ML estimates for possibly hypothetical materials (not simulated directly).

Task: estimate the ML-HSE result for a neutral vacancy on the Se sublattice in monoclinic CaY2HfSe6 [No. 5].
Answer: vacancy-induced change in total magnetic moment 0.009 μB